## Ni7Ga22O40 (C2, monoclinic)
ML-r2SCAN+U results
estimated Eg (direct): 2.44 eV